Estimated by a model fitted to DFT

Pm-3m BaMoO3(100) on R-3m CuInO2(01-12) by ML-estimated r2SCAN+rVV10 (remark: this method failed a lab check: work of separation) => work of separation 1.3 J m⁻²
Pm-3m TaIr3(100) on Pm-3m LaPb3(100) by ML-estimated r2SCAN+rVV10 => work of separation 3.3 J m⁻²
Pm-3m TiRu(110) on F-43m ScNiSb(110) by ML-estimated r2SCAN+rVV10 (remark: this method failed a lab check: work of separation) => work of separation 3.8 J m⁻²
Cd (0001) on a C (110) (diamond type) substrate by ML-estimated r2SCAN+rVV10 (remark: this method failed its lab check) => work of separation 1.6 J m⁻²
Zn (0001) on a γ-LiAlO2-type LiAlO2 (100) substrate by ML-estimated r2SCAN+rVV10 (remark: this method failed a lab check: a work of adhesion's change between two substrates) => work of separation 0.4 J m⁻²
TaNi3 (010) [Pmmn] on LaPd3 (110) [Pm-3m] by ML-estimated r2SCAN+rVV10 => work of separation 4 J m⁻²
Fm-3m ZrO2(110) on Pbcm TlF(100) by ML-estimated r2SCAN+rVV10 => work of separation 0.7 J m⁻²
P2/c ScTaO4(010) on P3121 GeO2(01-11) by ML-estimated r2SCAN+rVV10 => work of separation 1.2 J m⁻²
ZnSe (110) [F-43m] on RuSi (110) [P2_13] by ML-estimated r2SCAN+rVV10 => work of separation 1.2 J m⁻²
P6/mmm NbAu2(11-20) on Pmc21 ScAlN2(110) [wurtzite (10-10)] by ML-estimated r2SCAN+rVV10 (remark: this method failed a lab check: work of separation) => work of separation 2.4 J m⁻²
Cmcm SrSn(010) on P21/c TaON(11-1) by ML-estimated r2SCAN+rVV10 (remark: this method failed a lab check: work of separation) => work of separation 1 J m⁻²
VIr3 (110) [Pm-3m] on Rh2P (110) [Fm-3m] by ML-estimated r2SCAN+rVV10 => work of separation 4.6 J m⁻²
Mo (110) on a N-terminated TaN (11−21) (ε-TaN type) substrate by ML-estimated r2SCAN+rVV10 (remark: this method has passed no lab check, and failed one on pairs that react) => work of separation 3.8 J m⁻²
Dy (0001) [P6_3/mmc] on Cs2SnCl6 (111) [Fm-3m] by ML-estimated r2SCAN+rVV10 (remark: this method failed a lab check: work of separation) => work of separation 1.6 J m⁻²
W (111) [Im-3m] on PbI2 (0001) [P6_3mc] [4H polytype] by ML-estimated r2SCAN+rVV10 (remark: this method failed a lab check: work of separation) => work of separation 0.8 J m⁻²
Gd2BiO2 (001) [I4/mmm] on Zn2SnO4 (001) [Imma] [spinel (100)] by ML-estimated r2SCAN+rVV10 (remark: this method failed a lab check: work of separation) => work of separation 2.8 J m⁻²